Q: What does ML-r2SCAN+rVV10 give for Sr3Sm2S6 (space group C2/c)?
A: The hydrostatic bulk modulus is 56 GPa.

Task: estimate the ML-r2SCAN result for Dy5Al3O12 (space group Ia-3d).
Answer: hydrostatic bulk modulus 165 GPa

Task: estimate the ML-r2SCAN result for Nd3CuSiS7 (space group P63).
Answer: hydrostatic bulk modulus 74 GPa

Q: What does ML-r2SCAN give for Ni5Zn3Al2 (space group Cmcm)?
A: The hydrostatic bulk modulus is 165 GPa.

Task: estimate the ML-r2SCAN result for La3Ni3Pd2Au2 (space group I4/mmm).
Answer: hydrostatic bulk modulus 97 GPa

Q: What does ML-r2SCAN give for Pd4In3Sb5 (space group P-43m)?
A: The hydrostatic bulk modulus is 89 GPa.

Task: estimate the ML-r2SCAN result for Ba2Mg2InSn3Ru2 (space group P1).
Answer: hydrostatic bulk modulus 53 GPa

Q: What does ML-r2SCAN give for BaCu2Ge3 (space group Cmcm)?
A: The hydrostatic bulk modulus is 67 GPa.

Task: estimate the ML-r2SCAN+U+rVV10 result for AgNiPdF6 (space group P42nm).
Answer: hydrostatic bulk modulus 98 GPa

Task: estimate the ML-r2SCAN result for Sr2PtAlO6 (space group C2/c).
Answer: hydrostatic bulk modulus 171 GPa

Q: What does ML-r2SCAN give for BiRuO4 (space group Pc)?
A: The hydrostatic bulk modulus is 127 GPa.

Task: estimate the ML-r2SCAN result for Ti6Co2Ir (space group Immm).
Answer: hydrostatic bulk modulus 162 GPa

Task: estimate the ML-r2SCAN result for Ni6RuCo (space group P4/mmm).
Answer: hydrostatic bulk modulus 219 GPa

Task: estimate the ML-r2SCAN result for SrPd2SbGe (space group P4/nmm).
Answer: hydrostatic bulk modulus 87 GPa

Task: estimate the ML-r2SCAN result for Na2CS3 (space group C2/c).
Answer: hydrostatic bulk modulus 18 GPa

Task: estimate the ML-r2SCAN result for La2PtZn3 (space group Pmm2).
Answer: hydrostatic bulk modulus 68 GPa

Task: estimate the ML-r2SCAN+U result for BaCrFe4O7 (space group P21).
Answer: hydrostatic bulk modulus 117 GPa

Q: What does ML-r2SCAN+U give for EuLaCrSnO6 (space group Pc)?
A: The hydrostatic bulk modulus is 171 GPa.

Task: estimate the ML-r2SCAN+U result for TiRhPO6 (space group P1).
Answer: hydrostatic bulk modulus 184 GPa

Q: What does ML-r2SCAN give for Fe2SiNiSnIr3 (space group Cmme)?
A: The hydrostatic bulk modulus is 223 GPa.

Q: What does ML-r2SCAN give for Y8Ti4AlMoN9 (space group P-6m2)?
A: The hydrostatic bulk modulus is 153 GPa.

Task: estimate the ML-r2SCAN+rVV10 result for ZnMnTeSe (space group R3m).
Answer: hydrostatic bulk modulus 51 GPa

Q: What does ML-r2SCAN give for Na4ZnSCl3F (space group P1)?
A: The hydrostatic bulk modulus is 28 GPa.

Task: estimate the ML-r2SCAN result for Hf6VBi2 (space group P-62m).
Answer: hydrostatic bulk modulus 109 GPa

Task: estimate the ML-r2SCAN result for Ta3GeC (space group Cmcm).
Answer: hydrostatic bulk modulus 241 GPa

Q: What does ML-r2SCAN give for KScMo2O8 (space group P-3m1)?
A: The hydrostatic bulk modulus is 28 GPa.

Q: What does ML-r2SCAN give for Ca2CoAu3Ga4 (space group P-4m2)?
A: The hydrostatic bulk modulus is 83 GPa.

Task: estimate the ML-r2SCAN result for V4Mo4Mn (space group I4/mmm).
Answer: hydrostatic bulk modulus 199 GPa

Q: What does ML-r2SCAN+U give for BaZr(AsO4)2 (space group C2/m)?
A: The hydrostatic bulk modulus is 44 GPa.

Task: estimate the ML-r2SCAN result for Gd2TiO5 (space group P21/c).
Answer: hydrostatic bulk modulus 108 GPa

Q: What does ML-r2SCAN give for AuBe12 (space group I4/mmm)?
A: The hydrostatic bulk modulus is 121 GPa.

Q: What does ML-r2SCAN give for Sr5MgRu4 (space group Cc)?
A: The hydrostatic bulk modulus is 34 GPa.